Machine-learning estimates, not calculations

NaScO2(10-14) on top of Li3Sb(100); ML-predicted r²SCAN+rVV10; work of separation 0.91 J/m²
Lu(0001) on top of Pd3P2S8(0001); ML-predicted r²SCAN+rVV10 (remark: this method failed a lab check: work of separation); work of separation 3.3 J/m²
NbIr3(110) on top of NbO(100); ML-predicted r²SCAN+rVV10; work of separation 4.91 J/m²
Ta2AlC(0001) on top of ErMg(100); ML-predicted r²SCAN+rVV10; work of separation 3.34 J/m²
Fd-3m ZrMo2(111) on Fd-3m LaRu2(111); ML-predicted r²SCAN+rVV10; work of separation 4.86 J/m²
V6Si5(110) on top of TaRu(101); ML-predicted r²SCAN+rVV10; work of separation 4.38 J/m²
Cu(110) on top of As2Te3(100); ML-predicted r²SCAN+rVV10 (remark: this method failed a lab check: work of separation); work of separation 1.13 J/m²
Ag(110) on top of InP(100); ML-predicted r²SCAN+rVV10 (remark: this method failed a lab check: work of separation); work of separation 1.69 J/m²